Neural-network predictions for materials that may not exist.

Crystal  Symmetry  Case  Theory  Remark  Result
Lu2 O4  C2/m, monoclinic  -  ML-r²SCAN  without LO-TO splitting  maximum zone-center phonon frequency (no LO-TO splitting) 908 cm⁻¹
Co2 Pt1 Rh2  Immm, orthorhombic  -  ML-r²SCAN  -  ħω_p 5.60 eV
C11H9ClBN9  P21/m, monoclinic  -  ML-HSE06  -  estimated VBM–CBM gap 4.19 eV
melt-quenched amorphous titanium hafnium tantalum oxide (Ti0.7Hf0.18Ta0.12O2.06)  -  -  ML-r2SCAN+rVV10  a learned potential made the glass  modulus of elasticity 124 GPa
Br6 Pb1 Rb1 Sb1  P312, trigonal  -  ML-r2SCAN+rVV10  -  m_e* 0.88 m₀
Sc6In2NiRh3  P-3  (01-11) surface  ML-r²SCAN  -  specific surface energy 1.37 J/m²
film of PtAl(110) on cubic GaN(110), lattice match 2  -  -  ML-r2SCAN+rVV10  this method failed a lab check  separation work 2.40 J/m²
P4mm BaTiO3(110) on R-3m GaGeTe(0001)  -  -  ML-r2SCAN+rVV10 with HSE06 band edges  -  band offset VBM(film) − VBM(substrate) -2.33 eV
WRh3 on AlGaSb2(001)  -  -  ML-r²SCAN  -  areal energy density of the interface 0.18 J/m²
Ag1 Li1 S3 Si1  Cc, monoclinic  -  ML-r2SCAN+rVV10  -  m_e* 0.54 m₀
F8 Ge1 Hg2  C2/m, monoclinic  -  ML-r²SCAN  -  m_e* 0.45 m₀
Al3Sc(111) on GeO2(101) (rutile structure)  -  -  ML-r2SCAN+rVV10 with HSE06 band edges  -  electron barrier height 0.29 eV
Th3C2  P-3m1  (0001) surface  ML-r²SCAN  -  specific surface energy 0.66 J/m²
NiSb/diamond(110) contact  -  -  ML-r2SCAN with HSE06 band edges  this method failed a lab check  electron barrier height 4.18 eV
W(110) on Y2O3(110)  -  -  ML-r2SCAN+rVV10 with HSE06 band edges  -  electron barrier height 1.78 eV
BaPd(010) contact on hexagonal GaN(11-20)  -  -  ML-r2SCAN+rVV10 with HSE06 band edges  this method failed a lab check  electron barrier height 1.01 eV